Rough figures, taken from calculations and perturbed at random.

Approximate DFT (r2SCAN) predicts the (-/2-) CTL above the VBM for S_As–V_In in CuAu-type InGaAs2 (compositionally ordered alloy) to be -0.04 eV.
Note on C_O–Ga_i in beta-Ga2O3 (remark: C_O–Ga_i(+7) may not be converged; C_O–Ga_i(+6) may not be converged): (7+/6+) CTL above the VBM with approximate hybrid DFT (HSE06) is 1.50 eV.
Approximate hybrid DFT (HSE06) | F_O–V_Sc in cubic Sc2O3 (remark: the host may rearrange around F_O–v_Sc(+1)) | (+/2-) CTL above the VBM | 1.70 eV
Approximate DFT (r2SCAN) (+/0) CTL above the VBM for Sc on Hf's site next to Sc on Hf's site in HfZrO4 (Pc, an ordered alloy) (remark: the host may rearrange around Sc_Hf–Sc_Hf(+1)): -0.32 eV.
With the approximate DFT (r2SCAN) functional, the (-/2-) CTL above the VBM for C on N's site next to Mg on B's site in BN (F-43m) works out to 3.96 eV.
If you need the (-/2-) CTL above the VBM for Ca on Zr's site next to Nb on Zr's site in monoclinic ZrO2 (P21/c), approximate DFT (r2SCAN) gives about 3.44 eV.
Question: For Ge_La–N_O in hexagonal La2O3 (remark: the host may rearrange around Ge_La–N_O(-2)), what is the (0/2-) CTL above the VBM in approximate PBE0? Answer: about 4.44 eV.
We consider F_O–S_O in quartz (SiO2) (P3221, trigonal) (remark: F_O–S_O(+1) has rearranged away from the named sites; the host may rearrange around F_O–S_O(+2)), for which the approximate DFT (r2SCAN) (2+/+) CTL above the VBM is -0.28 eV.
Estimated acceptor ionization energy (0/-) for Ti_Zr–V_O in m-ZrO2 (approximate PBE0): about 5.0 eV.
Evaluating the (+/-) CTL above the VBM for As_Te–V_Te in zinc-blende CdTe (F-43m, cubic) (remark: the host may rearrange around As_Te–v_Te(-1)) with approximate hybrid DFT (HSE06) gives 1.5 eV.
Next is C_i–O_i in diamond cubic Si (Fd-3m, cubic), where approximate DFT (r2SCAN) puts the (+/0) CTL above the VBM at -0.17 eV.
